Estimates, from a fitted model

For each compound: ML-estimated bandgap [electron volts]; ML-estimated thermal expansion coefficient α [×10⁻⁶ K⁻¹]
Ba<sub>1.724</sub>H<sub>2.447</sub>Br<sub>0.6</sub>Cl<sub>0.4</sub>, 3.20, 20.6
Al<sub>0.11</sub>Ga<sub>0.89</sub>N, 3.58, 4.3
Nd<sub>2</sub>SSe<sub>2</sub>, 2.18, 12.0
Ba1.714Sr0.05H2.529I, 3.08, 21.1
La<sub>0.05</sub>Ga<sub>0.95</sub>N, 3.19, 4.4
CsCuSnS<sub>3</sub>, 1.64, 20.3
CrO, 2.14, 8.6
Tb6Ta3S14, 0.99, 11.6
Ge<sub>0.24</sub>Sn<sub>0.76</sub>S, 1.28, 14.0
RbLi2Sb (Fm-3m), 1.43, 29.6
K<sub>4</sub>O<sub>3</sub>, 2.68, 28.7
NbFe<sub>2</sub>Si, 0.21, 8.8
Ca<sub>5</sub>YNbB<sub>6</sub>O<sub>18</sub>, 4.69, 8.6
AgInI4, 2.79, 21.2
Ca0.9La0.1B6, 1.17, 4.8
Sr0.5Ba0.5Se2Li2, 3.30, 20.6
Ag<sub>6</sub>PSe<sub>5</sub>Cl, 1.59, 19.4
Sr<sub>2</sub>Sc<sub>2</sub>O<sub>5</sub>, 5.36, 10.1
KNb<sub>2.25</sub>Ta<sub>0.75</sub>Te<sub>2</sub>O<sub>12</sub>, 3.55, 9.8
Na<sub>2</sub>Ba<sub>3</sub>(B<sub>4</sub>O<sub>7</sub>)<sub>4</sub>, 4.85, 16.4
Zn<sub>0.84</sub>Cd<sub>0.16</sub>Te (#216), 2.12, 8.1
CsCuPS<sub>3</sub>, 2.67, 23.4
Na<sub>3</sub>CaMnN<sub>3</sub>, 1.02, 19.8
Ca0.1Ni0.9O, 3.64, 11.5
CdCr<sub>2</sub>S<sub>3.78</sub>Te<sub>0.22</sub>, 1.56, 7.0
C<sub>4</sub>H<sub>19</sub>K<sub>19</sub>Hg<sub>7</sub>N<sub>4</sub>Se<sub>19</sub>, 2.14, 27.8
RbSr5Nb3W3O22, 3.48, 9.2
Tl<sub>2</sub>I<sub>6</sub>Se, 1.22, 36.6
CuGa<sub>0.4</sub>Cr<sub>0.6</sub>O<sub>2</sub>, 2.94, 7.0
Ho3.38Dy0.62Si3O12, 6.91, 5.1
Ce0.5Ho0.5TmS3, 1.34, 10.9
Cd12Ge17(La4O29)2, 3.92, 7.4